Task: estimate the ML-r²SCAN result for glassy silicon titanium oxide (Si0.86Ti0.14O2) (remark: a learned potential made the glass).
Answer: formation energy -2.9 eV per atom

Q: What does ML-r²SCAN+D3 give for amorphous Ge20Ga6S69Te5 (remark: a learned potential made the glass)?
A: The formation energy is -0.2 eV per atom.

Q: What does ML-r²SCAN give for glassy Si-Mg-Sc-O-N (cation ratio Si:Mg:Sc = 77:12:11, N/(N+O) = 0.09) (remark: a learned potential made the glass)?
A: The formation energy is -2.8 eV per atom.

Q: What does ML-r²SCAN give for amorphous Si74Ti22Sr4 oxynitride with 35% N (remark: a learned potential made the glass)?
A: The formation energy is -2.2 eV per atom.